| formula | symmetry | functional | surface energy σ [J/m2] |
|---|---|---|---|
| Cu$_4$CaO(112) | P4/nmm | ML-r²SCAN | 1.13 |